Surrogate-model predictions

Formula; Theory; Remark; Work of separation [J m-2]
B2 HoHg(111) on rhombohedral LaAlO3(0001); ML-estimated r²SCAN+rVV10; this method failed a lab check: work of separation; 1.81
C2/c YNbO4(010) on F-43m AlP(110); ML-estimated r²SCAN+rVV10; -; 1.05